- SnMg$_{4}$Sr$_{5}$ (space group P4/mmm): ML-r2SCAN ω$_{p}$ 3.8 eV
- Sr$_{7}$SnB$_{6}$O$_{18}$ (01$\bar{1}$2) (space group R$\bar{3}$), from the bulk band edges: ML-HSE06 E$_{vac}$ − E$_{VBM}$ 6.6 eV
- monoclinic BaMgB2O5 (space group P21/c): ML-r2SCAN ε$_{inf}$ 2.8
- Ba$_{2}$NiO$_{6}$H$_{6}$ (space group P2$_{1}$/c): ML-HSE06 ε$_{inf}$ 3.0
- amorphous Si–Mg–Ti–O (29.8 at.% Si, 2.7 at.% Mg, 1.7 at.% Ti and 65.8 at.% O): an ML model of a learned potential ρ 2.2 g/cm3
- IrSn$_{2}$/GaN(10$\bar{1}$0) stack: ML-r2SCAN with HSE06 band edges (remark: this method failed a lab check) Schottky barrier height for electrons 1.3 eV
- PdTa/amorphous HfSiO$_{4}$, interfacial oxygen 7 nm⁻²: ML-r2SCAN (remark: a learned potential made the glass) W$_{sep}$ (unrelaxed) 1.6 J/m²
- UPr$_{3}$O$_{6}$Cl$_{3}$ (space group P6$_{3}$/m): ML-r2SCAN (remark: without LO-TO splitting) highest-frequency Γ mode without LO–TO splitting 700 cm⁻¹